Estimates, from a fitted model

# ML-estimated linear thermal expansion coefficient [×10⁻⁶ K⁻¹]; ML-estimated highest optical phonon frequency [cm⁻¹]; ML-estimated formation enthalpy [eV/atom]; ML-estimated thermal conductivity [W/(m K)]; ML-estimated characteristic Debye temperature [K]
Ti0.9Nb0.1 | 9.9 265 -0.02 12.1 315
Ce0.1Y0.9 | 9.7 155 -0.08 6.8 213
NiS0.7Te0.3 [R3m] | 13.7 353 -0.42 12.5 316
NbVS5 | 14.0 530 -0.90 2.41 294
Nd6S2O15 [Pnma] | 11.9 1081 -3.20 1.94 378
Co2F | 15.1 386 -0.91 26.9 373
KFe0.1Ni0.9F3 | 16.9 490 -2.65 3.94 454
NaCaTa2O6(OH) | 11.0 1468 -2.82 1.70 440
Rb2Mn2TeO6 | 15.7 670 -1.87 2.22 340
CaFeTi3Cu3O12 | 9.7 754 -2.36 2.86 611
praseodymium titanate (Pr2Ti2O7) | 10.6 773 -3.62 1.76 500
Sc2Se5O13 | 20.3 944 -1.68 1.91 266
BaMg(ZrO3)2 | 7.8 758 -3.61 3.92 550
Na0.94Ti0.23Ni0.77O2 | 13.8 624 -1.82 3.17 506
I2O7 | 28.8 910 -0.14 5.6 275
Mo0.99F0.01 | 5.4 268 -0.03 137 453